Learned estimates of DFT results (not simulated directly):

MnCrSe2 (C2/m) | ML-r²SCAN (remark: without LO-TO splitting) | ω_max(Γ): 242 1/cm
Tl2ZnI4 (P2_1) | ML-r²SCAN+rVV10 (remark: without LO-TO splitting) | ω_max(Γ): 189 1/cm
CuTiPSe5 (P-1) | ML-r²SCAN+rVV10 (remark: without LO-TO splitting) | ω_max(Γ): 459 1/cm
ZnIn2GeN4 (Pc) | ML-r²SCAN (remark: without LO-TO splitting) | ω_max(Γ): 714 1/cm
SrGe3Si4 (R-3m) | ML-r²SCAN (remark: without LO-TO splitting) | ω_max(Γ): 437 1/cm
Cd2In2O5 (I-4m2) | ML-r²SCAN (remark: without LO-TO splitting) | ω_max(Γ): 595 1/cm
Ba9Ta2Sn3As4O27 (P-3m1) | ML-r²SCAN (remark: without LO-TO splitting) | ω_max(Γ): 821 1/cm
Zn3Cr8GaNiGe3 (Pmmm) | ML-r²SCAN (remark: without LO-TO splitting) | ω_max(Γ): 283 1/cm
Sr3Ti2O7 (Pbcn) | ML-r²SCAN (remark: without LO-TO splitting) | ω_max(Γ): 792 1/cm
Sr14Ca2Ge7CO24 (R-3) | ML-r²SCANh (remark: without LO-TO splitting) | ω_max(Γ): 805 1/cm
Ba(OAg)Br (Pnma) | ML-r²SCAN (remark: without LO-TO splitting) | ω_max(Γ): 516 1/cm
La3Dy3Ti6N7 (P4_2/mnm) | ML-r²SCAN (remark: without LO-TO splitting) | ω_max(Γ): 593 1/cm
In2Os2O7 (Fd-3m) | ML-PBEsol+U (remark: without LO-TO splitting) | ω_max(Γ): 774 1/cm
ordered Sr0.75Ca0.25O (Pnma) | ML-r²SCANh (remark: without LO-TO splitting) | ω_max(Γ): 489 1/cm
MgPdO3 (P2_1/m) | ML-r²SCAN+rVV10 (remark: without LO-TO splitting) | ω_max(Γ): 676 1/cm
RbXe3OF8 (I-4) | ML-r²SCAN+rVV10 (remark: without LO-TO splitting) | ω_max(Γ): 727 1/cm
CaCu2ZrO4 (Pma2) | ML-r²SCAN (remark: without LO-TO splitting) | ω_max(Γ): 718 1/cm
Sr2VN3 (C2/c) | ML-r²SCAN (remark: without LO-TO splitting) | ω_max(Γ): 951 1/cm
Sr2PbO4 (Cc) | ML-r²SCAN (remark: without LO-TO splitting) | ω_max(Γ): 578 1/cm
V4Pt2CN (P-3m1) | ML-r²SCAN (remark: without LO-TO splitting) | ω_max(Γ): 695 1/cm
Sr2YGaSe5 (Cmc2_1) | ML-r²SCAN+rVV10 (remark: without LO-TO splitting) | ω_max(Γ): 290 1/cm
LiCa2TiN3 (P21/c) | ML-r²SCAN (remark: without LO-TO splitting) | ω_max(Γ): 807 1/cm
Ba4MoO6 (R-3c) | ML-r²SCAN (remark: without LO-TO splitting) | ω_max(Γ): 561 1/cm
spinel ZnCo2O4 | ML-r²SCAN+U (remark: without LO-TO splitting) | ω_max(Γ): 717 1/cm
C8H24Cl2CuN4O8 (P-1) | ML-r²SCAN (remark: without LO-TO splitting) | ω_max(Γ): 3534 1/cm
Sr5V3O12I (P6_3/m) | ML-r²SCAN (remark: without LO-TO splitting) | ω_max(Γ): 919 1/cm
KZnMoO3 (Fm-3m) | ML-r²SCAN (remark: without LO-TO splitting) | ω_max(Γ): 679 1/cm
Te6S3O20 (Pm) | ML-r²SCAN (remark: without LO-TO splitting) | ω_max(Γ): 1195 1/cm
CaSn2(BO3)2 (R-3) | ML-HSE (remark: without LO-TO splitting) | ω_max(Γ): 1286 1/cm
PdAsF (P21) | ML-r²SCAN (remark: without LO-TO splitting) | ω_max(Γ): 392 1/cm
La3YMn3P4Pd (C2/m) | ML-r²SCAN (remark: without LO-TO splitting) | ω_max(Γ): 309 1/cm
NiHfW3O12 (R-3) | ML-HSE (remark: without LO-TO splitting) | ω_max(Γ): 1064 1/cm